{"compound": "tetragonal ZrH2(101)/tetragonal GeO2(100)", "method": "ML-r2SCAN+rVV10 with HSE06 band edges", "remark": "this method failed a lab check", "barrier height Φ_Bn [eV]": 0.00}